Estimated by a model fitted to DFT

Formula, Theory, Remark, W_sep [J m-2]
Fd-3m YNi2(110) on P42/mnm MoO2(001), ML-r2SCAN+rVV10, -, 2.87
Pm-3m Ti3AlC(100) on Pbcn FeAl3Si2(001), ML-r2SCAN+rVV10, -, 3.64
Im-3m K(100)/Pnma MoGe2(101) stack, ML-r2SCAN+rVV10, -, 1.25
Re(0001)/Na2O(111), ML-r2SCAN+rVV10, this method failed a lab check: a work of adhesion's change between two substrates, 0.56
F-43m AlAs(111)A/P-3m1 CaMg2Bi2(0001) stack, ML-r2SCAN+rVV10, -, 1.06
Ta(110) on TeO2(101) (paratellurite structure), ML-r2SCAN+rVV10, this method failed a lab check: a work of adhesion's change between two substrates, 3.65
Pm-3m RuAl(100) on Pm-3n V3Ge(100), ML-r2SCAN+rVV10, -, 6.03
Pm-3m NbO(100)/Im-3m Cs(100) stack, ML-r2SCAN+rVV10, -, 1.29
CoAl(110)/Ru-terminated RuSi(111), ML-r2SCAN+rVV10, "this method has passed no lab check, and failed one on pairs that react", 3.58
Pnma TiB(001) on P213 FeSi(100), ML-r2SCAN+rVV10, this method failed a lab check: work of separation, 4.4
I4/mmm Pt2Si(101)/P21/m MoTe2(001) stack, ML-r2SCAN+rVV10, -, 0.9
Cmcm CrB(021) on Pm-3m ZrRu(110), ML-r2SCAN+rVV10, -, 5.66